Rough figures, taken from calculations and perturbed at random

formula  space group  system  functional  remark  result
polar orthorhombic HfO2  -  Si-on-Hf substitution directly beside La occupying one Hf site  approximate HSE06  the host may rearrange around La_Hf–Si_Hf(+1)  complex binding energy, La_Hf(0) + Si_Hf(+1) → La_Hf–Si_Hf(+1) 0.33 eV
cassiterite (SnO2)  -  vacancy on the O sublattice with a single In atom replacing Sn as its nearest neighbour  approximate HSE06  -  neutral complex dissociation energy 2.93 eV
wurtzite AlN  -  Li in place of one Al atom next to S replacing a N atom  approximate HSE06  -  defect-pair binding energy for Li_Al(+1) + S_N(+1) → Li_Al–S_N(+2) 1.24 eV
CaF2  Fm-3m  Na at a Ca site next to O substituting for F  approximate HSE06  the host may rearrange around Na_Ca–O_F(0); the host may rearrange around O_F(+1)  binding energy of the 0 complex 0.94 eV
β-Ga2O3  -  1NN complex of a vacant O site with one H atom in an interstitial position  approximate HSE06  the atom fills the vacancy  binding energy with pair and constituents neutral 0.91 eV
rock-salt MgO  -  nearest-neighbour configuration of the N_O substitutional defect and Li at a site normally held by Mg  approximate HSE06  -  binding energy for all-neutral constituents 1.69 eV
wurtzite GaN  P63mc  Be_Ga substitution next to Fe on the Ga site  approximate HSE06  -  binding energy evaluated at mid-gap -0.1 eV
monoclinic ZrO2  -  nearest-neighbour configuration of Sc on the Zr sublattice and the N_O substitutional defect  approximate HSE06  the host may rearrange around N_O–Sc_Zr(+3)  reaction energy gain for N_O(+4) + Sc_Zr(-1) → N_O–Sc_Zr(+3) 0.89 eV
α-quartz SiO2  -  F-on-O substitution and the H_i defect on neighbouring sites  approximate HSE06  -  binding energy when E_F lies at the valence band's top -0.36 eV
diamond cubic Si  -  complex of one Zn atom in place of a host Si atom and a single Ni interstitial at nearest-neighbour separation  approximate HSE06  -  binding energy of the pair in charge state 0 0.81 eV
α-Al2O3  -  complex of the H interstitial and a vacancy left by a missing O atom at nearest-neighbour separation  approximate HSE06  the atom fills the vacancy  binding energy of the complex formed via v_O(0) + H_i(+1) → v_O–H_i(+1) 3.27 eV
Hf0.5Zr0.5O2 in hafnia's polar orthorhombic form, with Hf and Zr in alternate (001) planes  -  W on the Hf sublattice adjacent to a single Zr vacancy  approximate HSE06  v_Zr can rearrange into a lower defect; a level of W_Hf–v_Zr may be missing  association energy for W_Hf(+2) + v_Zr(-2) → W_Hf–v_Zr(0) 1.39 eV